PdBiSb (P4/nmm, No. 129), (100) surface plane by ML-r2SCAN meta-GGA → surface energy per unit area 0.51 J/m²
C$_3$F$_4$ (Pbcn, No. 60), (111) surface plane by ML-r2SCAN+rVV10 → surface energy per unit area 0.12 J/m²
BaTi$_2$O$_4$ (Pnma, No. 62), (001) surface plane by ML-r2SCAN meta-GGA → surface energy per unit area 0.85 J/m²
Na3PaGe2Te6 (C2/m), (31-1) surface by ML-r2SCAN+rVV10 → surface energy per unit area 0.38 J/m²
YMg$_9$Cu$_3$ (C2/m, No. 12), (010) surface plane by ML-r2SCAN meta-GGA → surface energy per unit area 1.00 J/m²
HfNb$_5$C$_6$ (C2/m, No. 12), (131) surface plane by ML-r2SCAN meta-GGA → surface energy per unit area 1.64 J/m²
SrMg8Ga4 (I4/mmm), (107) surface by ML-r2SCAN meta-GGA → surface energy per unit area 0.75 J/m²
LiB$_4$ (R$\bar{3}$m, No. 166), (10$\bar{1}$1) surface plane by ML-r2SCAN+rVV10 → surface energy per unit area 2.16 J/m²
Y$_2$In$_3$N$_5$ (P31m, No. 157), (10$\bar{1}$0) surface plane by ML-r2SCAN meta-GGA → surface energy per unit area 1.32 J/m²
YAs$_3$O$_9$ (P2$_1$/m, No. 11), (001) surface plane by ML-r2SCAN meta-GGA → surface energy per unit area 0.70 J/m²
Sc5Ge3O (P63/mcm), (11-22) surface by ML-r2SCAN meta-GGA → surface energy per unit area 1.38 J/m²
Cu$_2$HgSiSe$_3$O (Cm, No. 8), (110) surface plane by ML-r2SCAN meta-GGA → surface energy per unit area 0.31 J/m²
BaO$_2$Zn$_2$ (I4/mmm, No. 139), (110) surface plane by ML-r2SCAN meta-GGA → surface energy per unit area 0.50 J/m²
Ag$_5$Ga$_2$O$_4$ (P$\bar{3}$m1, No. 164), (0001) surface plane by ML-r2SCAN meta-GGA → surface energy per unit area 0.74 J/m²
Y$_3$ScRh$_4$ (P4/mmm, No. 123), (101) surface plane by ML-r2SCAN meta-GGA → surface energy per unit area 1.63 J/m²
Li$_7$AlV$_2$Se$_{10}$ (P1, No. 1), ($\bar{2}$12) surface plane by ML-r2SCAN meta-GGA → surface energy per unit area 0.27 J/m²
Y$_3$CuO (Pnma, No. 62), (100) surface plane by ML-r2SCAN+rVV10 → surface energy per unit area 1.45 J/m²
Pr2Ir3Ga (P63/mmc), (0001) surface by ML-DFT (PBEsol) → surface energy per unit area 1.62 J/m²
LaZnCu$_2$ (Cmcm, No. 63), (010) surface plane by ML-r2SCAN meta-GGA → surface energy per unit area 1.02 J/m²
TiO$_2$ (P$\bar{1}$, No. 2), (010) surface plane by ML-r2SCAN meta-GGA → surface energy per unit area 0.81 J/m²
La4Y3S (Cmmm), (201) surface by ML-r2SCAN+rVV10 → surface energy per unit area 0.90 J/m²
LaCrO4Cl(11-1) surface (P21/c, monoclinic) by ML-r2SCAN+U+rVV10 → surface energy per unit area 0.50 J/m²
NiAu$_4$ (Fd$\bar{3}$m, No. 227), (211) surface plane by ML-r2SCAN meta-GGA → surface energy per unit area 1.12 J/m²
CaMnAs (P4/nmm, No. 129), (001) surface plane by ML-DFT (PBEsol) → surface energy per unit area 0.53 J/m²
FrY2CuS4 (Amm2), (100) surface by ML-r2SCAN+rVV10 → surface energy per unit area 0.66 J/m²
TiTaMo (P3m1, No. 156), (01$\bar{1}$1) surface plane by ML-r2SCAN meta-GGA → surface energy per unit area 2.53 J/m²
TiNiAl2 (Fm-3m), (110) surface by ML-r2SCAN meta-GGA → surface energy per unit area 1.62 J/m²
Tl2Sn2F3Cl3 (R3), (01-12) surface by ML-r2SCAN+rVV10 → surface energy per unit area 0.24 J/m²
Bi$_3$In$_3$Te$_8$ (R$\bar{3}$m, No. 166), (11$\bar{2}$0) surface plane by ML-r2SCAN+rVV10 → surface energy per unit area 0.34 J/m²
K$_2$Ag$_2$Au (Immm, No. 71), (001) surface plane by ML-r2SCAN+rVV10 → surface energy per unit area 0.33 J/m²
LaPd2B2 (Fddd), (110) surface by ML-r2SCAN meta-GGA → surface energy per unit area 1.25 J/m²
K$_4$Ac$_3$BiSe$_8$ (R$\bar{3}$m, No. 166), (11$\bar{2}$0) surface plane by ML-r2SCAN meta-GGA → surface energy per unit area 0.48 J/m²